# Learned estimates of DFT results

1. amorphous Si$_{20.4}$La$_{13.4}$Ta$_{3.3}$O$_{50.3}$N$_{12.6}$: ML-r2SCAN meta-GGA (remark: a learned potential made the glass) E$_{form}$ -2.84 eV atom⁻¹
2. amorphous Si$_{25.5}$Sr$_{17}$O$_{36.2}$N$_{21.3}$: ML-r2SCAN meta-GGA (remark: a learned potential made the glass) E$_{form}$ -2.39 eV atom⁻¹
3. amorphous Si-S-Ge (25 at.% S and 18 at.% Ge, balance Si): ML-r2SCAN+D3 (remark: a learned potential made the glass) E$_{form}$ -0.28 eV atom⁻¹
4. amorphous Te-Ga-Ge (18 at.% Ga and 10 at.% Ge, balance Te): ML-r2SCAN+D3 (remark: a learned potential made the glass) E$_{form}$ -0.08 eV atom⁻¹
5. amorphous Ge26Ga14Si6Se36S18: ML-r2SCAN+D3 (remark: a learned potential made the glass) E$_{form}$ -0.33 eV atom⁻¹
6. amorphous Ta37Si34Al29 oxide: ML-r2SCAN meta-GGA (remark: a learned potential made the glass) E$_{form}$ -2.97 eV atom⁻¹
7. amorphous As48Y45Ti7 oxynitride with 21% N: ML-r2SCAN meta-GGA (remark: a learned potential made the glass) E$_{form}$ -2.51 eV atom⁻¹
8. amorphous Ti69As31 oxynitride with 23% N: ML-r2SCAN meta-GGA (remark: a learned potential made the glass) E$_{form}$ -2.09 eV atom⁻¹
9. amorphous silicon magnesium yttrium oxide (Si$_{0.6}$Mg$_{0.22}$Y$_{0.18}$O$_{1.69}$): ML-r2SCAN meta-GGA (remark: a learned potential made the glass) E$_{form}$ -3.09 eV atom⁻¹
10. amorphous Te-Ga-S-Ge (17 at.% Ga, 14 at.% S and 11 at.% Ge, balance Te): ML-r2SCAN+D3 (remark: a learned potential made the glass) E$_{form}$ -0.17 eV atom⁻¹
11. amorphous strontium magnesium titanium oxide (Sr$_{0.55}$Mg$_{0.29}$Ti$_{0.16}$O$_{1.16}$): ML-r2SCAN meta-GGA (remark: a learned potential made the glass) E$_{form}$ -2.97 eV atom⁻¹
12. amorphous Ga-S (39 at.% S, balance Ga): ML-r2SCAN+D3 (remark: a learned potential made the glass) E$_{form}$ -0.52 eV atom⁻¹
13. amorphous magnesium silicon aluminum oxide (Mg$_{0.39}$Si$_{0.32}$Al$_{0.29}$O$_{1.465}$): ML-r2SCAN meta-GGA (remark: a learned potential made the glass) E$_{form}$ -2.98 eV atom⁻¹
14. amorphous Al$_{17.8}$Si$_{15.5}$Sr$_{6.3}$O$_{53.1}$N$_{7.2}$: ML-r2SCAN meta-GGA (remark: a learned potential made the glass) E$_{form}$ -2.85 eV atom⁻¹
15. amorphous silicon lanthanum aluminum oxide (Si$_{0.49}$La$_{0.28}$Al$_{0.23}$O$_{1.745}$): ML-r2SCAN meta-GGA (remark: a learned potential made the glass) E$_{form}$ -3.22 eV atom⁻¹
16. amorphous Si$_{21.5}$Al$_{16.3}$O$_{51.6}$N$_{10.6}$: ML-r2SCAN meta-GGA (remark: a learned potential made the glass) E$_{form}$ -2.62 eV atom⁻¹